# Output of a DFT surrogate (not calculations)

According to ML-r2SCAN+rVV10 with HSE06 band edges, a P dopant on a Si site in monoclinic Se2 Si1 (space group P2$_{1}$/c, no. 14) (remark: further charges may be stable) has a (0/+1) defect level above the top of the valence band of 1.71 eV.
According to ML-r2SCAN+rVV10 with HSE06 band edges, the palladium(001)–alumina(11−20) (corundum structure) interface has a Schottky barrier Φ$_{n}$ of 3.82 eV.
According to ML-r2SCAN+rVV10, Tl(0001) on Hf-ended SrHfO3(101) (orthorhombic perovskite structure) (remark: this method failed a lab check) has a work of separation of 0.66 J/m^2.
According to ML-r2SCAN+rVV10 with HSE06 band edges, a zinc monoantimonide (010)/rubidium auride oxide (110) stack has a VBO (ZnSb relative to Rb$_{3}$AuO) of 0.13 eV.
According to ML-r2SCAN+rVV10, the palladium(111)–beryllium aluminate (100) (olivine type) interface (remark: this method failed a lab check) has a work of separation of 1.63 J/m^2.
According to ML-r2SCAN, monoclinic As1 Ru1 Se1 (space group P2$_{1}$/c, no. 14) has a m$_{e}$* of 1.42 m₀.
According to ML-r2SCAN, the crystalline PdTaC$_{2}$/a-Al$_{2}$O$_{3}$ interface (remark: a learned potential made the glass) has a work of separation W$_{sep}$ without relaxation of 1.16 J/m^2.
According to ML-r2SCAN, crystalline ZrMgN2 on amorphous Al2O3 (remark: a learned potential made the glass; this method failed a lab check) has a metal gate effective work function of 3.81 eV.
According to ML-r2SCAN, W$_{55}$Zr$_{15}$Si$_{30}$ glass (remark: a learned potential made the glass) has an energy of formation from the elements of -0.04 eV/atom.
At the ML-r2SCAN+rVV10 level, amorphous Si$_{14}$Se$_{57}$S$_{29}$ (remark: a learned potential made the glass) shows an energy of formation from the elements of -0.16 eV/atom.
At the ML-r2SCAN+rVV10 level, NaTlBeCl4 (space group P21/m) shows a predicted band gap of 4.94 eV.
According to ML-r2SCAN, tetragonal Ge8 Ir4 K2 Ni1 Pt1 (space group P4/mmm, no. 123) has a predicted band gap of 0.00 eV.